Machine-learning estimates, not calculations

| formula | space group | system | functional | remark | result |
|---|---|---|---|---|---|
| wurtzite ZnO | P63mc | Si on O's site next to interstitial C | ML-HSE | shallow levels aren't counted | (+3/+2) defect level above the top of the valence band 0.23 eV |
| wurtzite aluminum nitride | - | nearest-neighbor Ta_Al–Li_i pair | surrogate HSE | - | binding energy for (Ta_Al–Li_i)⁺¹ from Ta_Al⁰ + Li_i⁺¹ (positive if bound) 0.52 eV |
| wurtzite gallium(III) nitride | - | nearest-neighbor As_N–W_Ga pair | ML-HSE | - | binding energy for Fermi energy at the valence band edge (positive if bound) -0.1 eV |
| diamond cubic silicon | Fd-3m | nearest-neighbor N_i–Na_i pair | ML-HSE | shallow levels aren't counted | (+2/+1) defect level above the top of the valence band 0.06 eV |